## HfSe2 monolayer contacted by Os(10-10)
ML-r²SCAN+rVV10 with HSE06 band edges results
remark: this method failed a lab check
n-SBH: 0.35 eV

## MoSi2N4 monolayer contacted by PdTe2
ML-r²SCAN+rVV10 with HSE06 band edges results
remark: this method failed a lab check
n-SBH: 1.09 eV

## MoS2 monolayer contacted by TaC(100)
ML-r²SCAN+rVV10 with HSE06 band edges results
remark: this method failed a lab check
n-SBH: 0.20 eV

## ZrNCl monolayer contacted by Os(10-10)
ML-r²SCAN+rVV10 with HSE06 band edges results
remark: this method failed a lab check
n-SBH: 0.21 eV

## HfSe2 monolayer contacted by Ta(100)
ML-r²SCAN+rVV10 with HSE06 band edges results
remark: this method failed a lab check
n-SBH: 0.35 eV

## monolayer WS2 on Cu(110)
ML-r²SCAN+rVV10 with HSE06 band edges results
remark: this method failed a lab check
n-SBH: 0.56 eV

## SnS monolayer contacted by graphite
ML-r²SCAN+rVV10 with HSE06 band edges results
remark: this method failed a lab check
n-SBH: 1.65 eV

## PbI2 monolayer contacted by Au(100)
ML-r²SCAN+rVV10 with HSE06 band edges results
remark: this method failed a lab check
n-SBH: 0.24 eV

## monolayer WSSe (Se side down) on graphite
ML-r²SCAN+rVV10 with HSE06 band edges results
remark: this method failed a lab check
n-SBH: 1.21 eV

## ZrSe2 monolayer contacted by Fe(110)
ML-r²SCAN+rVV10 with HSE06 band edges results
remark: this method failed a lab check
n-SBH: 0.31 eV

## monolayer MoSi2N4 on ZrSiS
ML-r²SCAN+rVV10 with HSE06 band edges results
remark: this method failed a lab check
n-SBH: 1.26 eV

## monolayer SnSe on ZrSiS
ML-r²SCAN+rVV10 with HSE06 band edges results
remark: this method failed a lab check
n-SBH: 1.33 eV

## PdSe2 monolayer contacted by Pd(100)
ML-r²SCAN+rVV10 with HSE06 band edges results
remark: this method failed a lab check
n-SBH: 0.98 eV

## MoSSe monolayer (Se side down) contacted by TaC(100)
ML-r²SCAN+rVV10 with HSE06 band edges results
remark: this method failed a lab check
n-SBH: 0.38 eV

## α-In2Se3 monolayer (octahedral In down) contacted by Nb(110)
ML-r²SCAN+rVV10 with HSE06 band edges results
remark: this method failed a lab check
n-SBH: 0.37 eV

## MoTe2 monolayer contacted by Ta(111)
ML-r²SCAN+rVV10 with HSE06 band edges results
remark: this method failed a lab check
n-SBH: 0.63 eV

## MoTe2 monolayer contacted by TiSe2
ML-r²SCAN+rVV10 with HSE06 band edges results
remark: this method failed a lab check
n-SBH: 1.38 eV

## monolayer InSe on Ru(10-10)
ML-r²SCAN+rVV10 with HSE06 band edges results
remark: this method failed a lab check
n-SBH: 1.02 eV

## antimonene monolayer contacted by Bi(01-12)
ML-r²SCAN+rVV10 with HSE06 band edges results
remark: this method failed a lab check
n-SBH: 0.72 eV

## monolayer α-In2Se3 (tetrahedral In down) on Mg(0001)
ML-r²SCAN+rVV10 with HSE06 band edges results
remark: this method failed a lab check
n-SBH: 0.07 eV

## monolayer InSe on Pt3Sn(111)
ML-r²SCAN+rVV10 with HSE06 band edges results
remark: this method failed a lab check
n-SBH: 0.63 eV

## GeS monolayer contacted by Pt(100)
ML-r²SCAN+rVV10 with HSE06 band edges results
remark: this method failed a lab check
n-SBH: 0.97 eV

## GeS monolayer contacted by NbSe2
ML-r²SCAN+rVV10 with HSE06 band edges results
remark: this method failed a lab check
n-SBH: 2.14 eV

## BiOBr monolayer contacted by PtTe2
ML-r²SCAN+rVV10 with HSE06 band edges results
remark: this method failed a lab check
n-SBH: -0.28 eV